A fitted model's guesses for known or invented materials (not calculations)

Q: What does ML-HSE06 give for monoclinic Ti$_2$CoSbMo$_2$F$_{14}$(10$\bar{2}$) surface (P2$_1$/c) (from the bulk band edges)?
A: The ionization potential is 5.66 eV.

Task: estimate the ML-r²SCAN result for CuGa2 on Si(110).
Answer: γ$_{int}$ 0.78 J m⁻²